Machine-learning estimates, not calculations

Calculations on tetragonal TaP(101)/tetragonal ZrH2(101) with ML-predicted r2SCAN+rVV10 yield a work of separation per unit area of 2.68 J/m^2.
With ML-predicted r2SCAN+rVV10, we obtain for cubic BaMoO3(100)/hexagonal NbSe2(0001) a work of separation per unit area of 1.41 J/m^2.
Calculations on hexagonal LaCu2(10-11)/cubic PdCu3(111) with ML-predicted r2SCAN+rVV10 yield a work of separation per unit area of 2.87 J/m^2.
Calculations on Im-3m W(111) on I4/mcm Ir3Si(001) with ML-predicted r2SCAN+rVV10 yield a work of separation per unit area of 5.98 J/m^2.